Estimates, from a fitted model

Columns: ML-estimated Debye temperature [kelvins]; ML-estimated elastic modulus [GPa]
MgPt3N is 227 182
HfPd2CO2 is 297 150
Ti1.056Al0.1103Fe1.7287Mo0.105 is 478 201
KNi2As2 is 213 49.5
Zn2Re2O7 is 475 213
Mg(CuSn)6 is 277 102
Dy2Te4Hg is 148 44.2
Mo0.86Re0.14 is 436 345
YCu2Bi2Sb4Se2 is 179 55
Y0.1La0.9Cu3Ru4O12 is 483 199
Sm2TiTl is 194 69
CuBi3 is 119 35.6
Pt0.9Ir0.1 is 237 186
CeNiSb is 247 99
ZrAsPt is 265 152
La2Er5Si4B12 is 541 265
CoPPd (P-62m, No. 189) is 338 174
Ag0.01Ni0.99 is 459 211
NiTa is 287 213
La3Ni4Sn13 is 239 96
NdHg1.88Zn0.12 is 175 75
NiAg1.8K0.2O2 is 249 81
Mn2.66Rh5Si0.4B1.6 (P4/mbm, No. 127) is 364 226
BaGeS2 (P2_1/c, No. 14) is 225 45.9
Fe1.9Ru0.1Al is 483 197
EuZr2H2O6 is 444 150
Eu3Al2As4 is 256 80
Ho3CoCu3Ge4 is 346 159
CuGaSn2 is 245 75
CrIr2Si2 is 313 237
Ti3CuO is 437 207
Eu2MnSi2S6O is 277 60